Compound	Space group	Case	Functional	Remark	Defect's formation energy in mid-gap, under the growth that favours it [eV]
GaAlO3	R3c	interstitial H	an ML model of the study of a defect (r2SCAN, against HSE06's band edges)	further charges may be stable	1.1